crystal	method	remark	result
a-Nd0.9Nb0.1O1.6 in contact with 4H-SiC	ML-r2SCAN with hybrid band edges	a learned potential made the glass; this method failed a lab check; 4f levels left out	conduction band offset (Nd0.9Nb0.1O1.6 minus 4H-SiC) -0.11 eV
amorphous Pr0.8Hf0.2O1.6 on GaP	ML-r2SCAN with hybrid band edges	a learned potential made the glass; this method failed a lab check; 4f levels left out	conduction band offset (Pr0.8Hf0.2O1.6 minus GaP) 1.29 eV
amorphous B0.6Si0.4O1.24N0.31 on InAs	ML-r2SCAN with hybrid band edges	a learned potential made the glass; this method failed a lab check	conduction band offset (B0.6Si0.4O1.24N0.31 minus InAs) 5.11 eV
amorphous SrSiO3 on Ge	ML-r2SCAN with hybrid band edges	a learned potential made the glass; this method failed a lab check	conduction band offset (SrSiO3 minus Ge) 3.15 eV